These calculated values have been blurred a little, so none is exact

We ran approximate HSE06 on P on N's site next to interstitial Be in wurtzite GaN and found that its binding energy at E_F = mid-gap is -0.03 eV.
We ran approximate HSE06 on a complex of magnesium substituting for aluminum and a Cu_i interstitial in α-Al2O3 (remark: the host may rearrange around Mg_Al–Cu_i(-2); Mg_Al–Cu_i can rearrange into a lower defect; the host may rearrange around Cu_i(-1)) and found that its binding energy (attraction positive) for Mg_Al(-1) + Cu_i(-1) → Mg_Al–Cu_i(-2) is 0.26 eV.
When a single Si atom replacing Hf immediately neighbouring In substituting for Hf in monoclinic HfO2 (P21/c) is calculated with approximate HSE06 (remark: some electrons of In_Hf–Si_Hf(-2) may be the host's own), the binding energy (positive if they attract) (In_Hf(-1) + Si_Hf(-1) → In_Hf–Si_Hf(-2)) is 0.47 eV.